Rough figures, taken from calculations and perturbed at random.

For the binding energy of the complex (isolated defects minus complex) for Fermi level in the middle of the gap for a Cl_O-Hf_Ga pair in monoclinic Ga₂O₃, the approximate DFT-HSE06 value is -0.9 eV.
The approximate r2SCAN+rVV10 with HSE06 band edges number for the barrier height for electrons going from InAs to Ag₂BaSnSe₄ of cubic InAs(111)A with an orthorhombic Ag₂BaSnSe₄(010) overlayer is 1.27 eV.
Modelling the 2D heterostructure GeSe/PtSe₂ with approximate r2SCAN+rVV10 with HSE06 band edges, one finds that the barrier height for electrons going from PtSe₂ to GeSe is 0.71 eV.
System: a F_O-Hᵢ pair in rhombohedral AlLaO₃ (R-3c, rhombohedral); functional: approximate DFT-HSE06; binding energy of the complex (isolated defects minus complex) for neutral defects: about 3.3 eV.
The short answer is that the approximate DFT-HSE06 (5-/4-) thermodynamic transition level below the conduction band edge for a P_Si-Ti_Si pair in beta-Si₃N₄ (remark: some electrons of P_Si–Ti_Si(-4) may be the host's own; P_Si–Ti_Si(-4) may not be converged; some electrons of P_Si–Ti_Si(-5) may be the host's own; P_Si–Ti_Si(-5) may not be converged) is about 0.4 eV.
The short answer is that the approximate DFT-r2SCAN lowest total energy found for defects 4.36 Å apart minus that of the nearest pair in the -3 charge state for Be on Si's site next to Sc on Si's site in 4H-SiC (P63mc) (remark: Be_Si–Sc_Si can rearrange into a lower defect) is about -0.4 eV.
